Machine-learning estimates, not calculations

1. Al (110) (Fm3̄m) on a LaAlO₃ (112̄0) (R3̄c) substrate: ML-estimated r2SCAN+rVV10 (remark: this method failed a lab check: work of separation) interface separation energy 1.2 J m-2
2. Ni₃P (110) (I4̄) on a NaI (100) (Fm3̄m) substrate: ML-estimated r2SCAN+rVV10 (remark: this method failed a lab check: work of separation) interface separation energy 0.5 J m-2
3. Pb(111) on TiAl-ended Ti3AlN(111) (antiperovskite structure): ML-estimated r2SCAN+rVV10 (remark: this method has passed no lab check, and failed one on pairs that react) work of interfacial separation per unit area 2.1 J m-2
4. Pm-3m YZn(110) on C2/m Zn2V2O7(110): ML-estimated r2SCAN+rVV10 (remark: this method failed a lab check: work of separation) interface separation energy 2.3 J m-2